Estimates for ideal, clean interfaces

Calculations on Ga₂AsP (100) [zincblende (110)]/AlGaN₂ (100) [wurtzite (11-20)] with ML-estimated r²SCAN+rVV10 yield a W_sep of 1.43 J/m2. With ML-estimated r²SCAN+rVV10, we obtain for P63/mmc V2GaC(0001) on Im-3m Na(100) a W_sep of 1.45 J/m2. With ML-estimated r²SCAN+rVV10, we obtain for HfB₂ (112̄0)/K₃P (101̄0) (remark: this method failed a lab check: work of separation) a W_sep of 1.43 J/m2. Calculations on the monoclinic tungsten trioxide-structured WO₃ (001)/Ga (010) interface with ML-estimated r²SCAN+rVV10 (remark: this method failed a lab check: a work of adhesion's change between two substrates) yield a W_sep of 0.87 J/m2. Calculations on TaS₂ (0001)/ScNi₂ (111) with ML-estimated r²SCAN+rVV10 yield a W_sep of 2.8 J/m2. Calculations on Ga (100)/SrAg₅ (101̄0) with ML-estimated r²SCAN+rVV10 yield a W_sep of 1.66 J/m2. With ML-estimated r²SCAN+rVV10, we obtain for LuTaO₄ (111̄)/InTaO₄ (010) a W_sep of 0.87 J/m2. Calculations on NbRh₃ (110)/NdB₃O₆ (101̄) with ML-estimated r²SCAN+rVV10 (remark: this method failed a lab check: work of separation) yield a W_sep of 1.34 J/m2. With ML-estimated r²SCAN+rVV10, we obtain for WSe₂ (0001)/ThOS (001) a W_sep of 0.31 J/m2. With ML-estimated r²SCAN+rVV10, we obtain for InGaSb₂ (100) [zincblende (110)]/AgInS₂ (101) a W_sep of 0.74 J/m2. Calculations on P63/mmc Pt2Si3(10-10) on Pm-3m Ti3AlC(100) with ML-estimated r²SCAN+rVV10 yield a W_sep of 2.84 J/m2. Calculations on BeTe (110)/InS (100) with ML-estimated r²SCAN+rVV10 yield a W_sep of 0.27 J/m2. With ML-estimated r²SCAN+rVV10, we obtain for P63/mmc AuSn(10-11) on P6/mmm TaB2(10-12) a W_sep of 2.71 J/m2. Calculations on tetragonal PbTiO₃ (100)/YNiSb (100) with ML-estimated r²SCAN+rVV10 yield a W_sep of 1.64 J/m2. With ML-estimated r²SCAN+rVV10, we obtain for Zn(0001) on SrMoO3(110) (cubic perovskite structure) (remark: this method has passed no lab check, and failed one on pairs that react) a W_sep of 0.87 J/m2. Calculations on LaPt₂ (111)/Hf₃Si₂ (110) with ML-estimated r²SCAN+rVV10 yield a W_sep of 3.58 J/m2.